| Compound | Space group | Case | Method | Remark | (0/-) CTL above the VBM [eV] |
|---|---|---|---|---|---|
| silver magnesium chloride (Ag6MgCl8) | Fm-3m | silver on the magnesium site (Ag_{Mg}) | ML-r2SCAN with HSE06 band edges | further charges may be stable | 0.97 |
| PbPoS3 | R3c | polonium-site lithium (Li_{Po}) | ML-r2SCAN+rVV10 with HSE06 band edges | further charges may be stable | 0.05 |
| Si2Se3O | Cm | silicon-site iron (Fe_{Si}) | ML-HSE06 | further charges may be stable | 0.64 |
| francium thallium rhodium fluoride (Fr2TlRhF6) | Fm-3m | thallium-site lead (Pb_{Tl}) | ML-r2SCAN with HSE06 band edges | further charges may be stable | 3.31 |
| thallium thorium bromide (Tl2ThBr6) | C2/c | thallium interstitial (Tl_{i}) | ML-HSE06 | further charges may be stable | 3.20 |
| rhombohedral lacunar spinel GaMo4Se8 | - | vacant selenium site (Va_{Se}) | ML-r2SCAN+rVV10 with HSE06 band edges | further charges may be stable | 0.91 |
| NdMoO4Br | P-1 | Mo on Nd's site | ML-r2SCAN with HSE06 band edges | further charges may be stable; 4f levels left out | 2.70 |
| InMoO4F | P21/c | oxygen on the fluorine site (O_{F}) | ML-HSE06 | further charges may be stable | 2.36 |